Learned estimates of DFT results (not simulated directly)

At the ML-DFT (r2SCAN) level, Ca2RuReO6 (space group P21/c) shows a shear modulus of 81 GPa.
According to ML-DFT (r2SCAN), amorphous Ti41Ga36Si23 oxide (remark: a learned potential made the glass) has a static dielectric constant of 12.7.